Surrogate-model predictions

Calculations on As on the Te sublattice adjacent to one Ag atom in place of a host Cd atom in zinc-blende CdTe (F-43m) with ML-estimated HSE06 yield a binding energy of the neutral pair of 0.64 eV.

With ML-predicted HSE06, we obtain for the nearest-neighbour pair of a single Fe atom replacing Ge and K on the Ge sublattice in argutite (GeO2) a pair binding energy for a Fermi level at the conduction band's bottom of -1.06 eV.

Calculations on interstitial C immediately neighbouring an extra Ni atom between lattice sites in θ-Al2O3 with estimated HSE06 yield a charge-neutral pair binding energy of 1.13 eV.

Calculations on tellurium substituting for oxygen paired with a missing silicon atom in α-quartz SiO2 with ML-estimated HSE06 yield a binding energy of the complex formed via Te_O(+2) + v_Si(0) → Te_O–v_Si(+2) of 10.4 eV.

With ML-estimated HSE06, we obtain for the Ta-on-Ga substitution immediately neighbouring a single Mg atom replacing Ga in zinc-blende GaP a charge-neutral pair binding energy of 1.75 eV.

Calculations on Si on Ga's site next to interstitial Li in wurtzite GaN with ML-predicted HSE06 yield a stabilization energy of the pair in Si_Ga(+1) + Li_i(+1) → Si_Ga–Li_i(+2) of -0.5 eV.

With ML-HSE06, we obtain for the Fe_i-Mn_i pair in A-La2O3 a binding energy of the pair in charge state +6 of -0.98 eV.

With ML-predicted HSE06, we obtain for C on O's site next to Lu on Hf's site in o-HfO2 (Pca21) a neutral binding energy of 2.88 eV.

With surrogate HSE06, we obtain for a single Re atom replacing Zr adjacent to Si occupying one Zr site in monoclinic ZrO2 a binding energy (positive if they attract) (Re_Zr(+1) + Si_Zr(0) → Re_Zr–Si_Zr(+1)) of 0.27 eV.

Calculations on Ni on Al's site next to interstitial O in wurtzite AlN (P63mc) with estimated HSE06 yield a fixed-charge binding energy (q = -3) of -0.55 eV.

With ML-HSE06, we obtain for Si in place of one In atom beside substitutional As on the O sublattice in bixbyite In2O3 a binding energy (positive if they attract) (Fermi level at the host's own trapped hole's level) of 0.21 eV.

Calculations on the Na_Si substitutional defect directly beside one La atom in place of a host Si atom in zircon (ZrSiO4) with ML-HSE06 yield an association energy for La_Si(-1) + Na_Si(-1) → La_Si–Na_Si(-2) of 0.74 eV.

Calculations on B substituting for Zn with one Cl atom in an interstitial position as its nearest neighbour in zinc-blende ZnTe with estimated HSE06 yield a binding energy for B_Zn(+1) + Cl_i(+1) → B_Zn–Cl_i(+2) of 0.11 eV.

With surrogate HSE06, we obtain for Co on C's site next to interstitial Mn in C (Fd-3m) a pair binding energy for a Fermi level at the valence band's top of 0.65 eV.

With ML-HSE06, we obtain for Mg substituting for Sc next to Te substituting for O in C-type Sc2O3 a fixed-charge binding energy (q = +1) of 1.6 eV.

Calculations on the Al_In substitutional defect and N at an interstitial site on neighbouring sites in cubic InP (F-43m) with ML-estimated HSE06 yield a binding energy (positive if they attract) (Al_In(0) + N_i(+1) → Al_In–N_i(+1)) of 0.44 eV.